Estimated by a model fitted to DFT

Pm-3m YPd3(100) on R-3m NaErS2(0001) was studied in ML-estimated r2SCAN+rVV10 (remark: this method failed a lab check: work of separation), where its work of separation equals 1.01 J/m².
Within ML-estimated r2SCAN+rVV10, the anti-K2NiF4-type Ca4P2O (001)/tetragonal AuI (001) interface is found to have a work of separation of 0.4 J/m².
Pm-3m SrHg(111) on I4/mmm Mn2Au(001) was studied in ML-estimated r2SCAN+rVV10, where its work of separation equals 1.94 J/m².
the orthorhombic Bi2MoO6 (120)/cubic TlBr (110) interface was studied in ML-estimated r2SCAN+rVV10, where its work of separation equals 0.39 J/m².
Within ML-estimated r2SCAN+rVV10, the tetragonal Ga2Te5 (101)/trigonal La2O2S (01-11) interface is found to have a work of separation of 0.36 J/m².
Within ML-estimated r2SCAN+rVV10, Sc-terminated ScB2 (11−21) with a CoAl (110) overlayer (remark: this method has passed no lab check, and failed one on pairs that react) is found to have a work of separation of 2.33 J/m².
Within ML-estimated r2SCAN+rVV10, the hexagonal Hf2S (0001)/face-centered cubic Al (100) interface is found to have a work of separation of 3.65 J/m².
Within ML-estimated r2SCAN+rVV10, the tetragonal Sn (110)/monoclinic Nb6C5 (110) interface is found to have a work of separation of 2.43 J/m².
Within ML-estimated r2SCAN+rVV10, the cubic ScPt3 (110)/cubic GaP (100) interface (remark: this method failed a lab check: work of separation) is found to have a work of separation of 3.59 J/m².
the cubic CoAl (110)/hexagonal Hf5Al3N (10-10) interface was studied in ML-estimated r2SCAN+rVV10, where its work of separation equals 3.73 J/m².
the orthorhombic InPO4 (001)/orthorhombic SnS (100) interface was studied in ML-estimated r2SCAN+rVV10, where its work of separation equals 0.79 J/m².
the rhombohedral Ni3C (11-23)/body-centered tetragonal Pa (110) interface was studied in ML-estimated r2SCAN+rVV10, where its work of separation equals 4.45 J/m².
the rock-salt NbN (100)/cubic Pd3Sn (100) interface was studied in ML-estimated r2SCAN+rVV10, where its work of separation equals 2.58 J/m².
Within ML-estimated r2SCAN+rVV10, the rhombohedral KLaS2 (0001)/cubic CdSe (111)A interface is found to have a work of separation of 0.47 J/m².
Within ML-estimated r2SCAN+rVV10, the cubic ScPt3 (110)/orthorhombic Ag2GeO3 (001) interface (remark: this method failed a lab check: work of separation) is found to have a work of separation of 2.65 J/m².
the orthorhombic PtSi (100)/monoclinic SrAl4O7 (100) interface was studied in ML-estimated r2SCAN+rVV10 (remark: this method failed a lab check: work of separation), where its work of separation equals 0.93 J/m².